{"compound": "Ta₂Nb₂N₃", "space_group": "R3̄m", "system": "neutral vacancy on the N sublattice, N-rich", "method": "ML-r2SCAN", "formation energy [eV]": 2.33}
{"compound": "Sn₃Ir₇O₂₀", "space_group": "C2/c", "system": "neutral vacancy on the O sublattice, O-rich", "method": "ML-r2SCAN", "formation energy [eV]": 3.10}
{"compound": "TiNi₂Au", "space_group": "P4/mmm", "system": "neutral vacancy on the Ni sublattice, Ni-rich", "method": "ML-r2SCAN", "formation energy [eV]": 1.20}
{"compound": "FeRh₂Cu", "space_group": "Fm3̄m", "system": "neutral vacancy on the Rh sublattice, Rh-rich", "method": "ML-r2SCAN", "formation energy [eV]": 1.56}